Calculated results with some random noise added

{"formula": "baddeleyite-type HfO2", "case": "(S_O–W_Hf) defect complex", "xc": "approximate HSE06", "remark": "a level of S_O–W_Hf may be missing", "(4+/2+) charge transition level above the VBM [eV]": 0.95}
{"formula": "alpha-Al2O3", "case": "(C_Al–V_Al) defect complex", "xc": "approximate HSE06", "remark": "C_Al–v_Al(-4) may not be converged; C_Al–v_Al(-5) may not be converged", "(4−/5−) charge transition level above the VBM [eV]": 6.84}